Values estimated by a neural network for real and hypothetical materials (not first-principles results)

[ML-r2SCAN+rVV10] monoclinic Ca3Si2O7 (tricalcium disilicate) (space group P2_1/m), (010)-oriented surface: ionization potential (IP) = 5.5 eV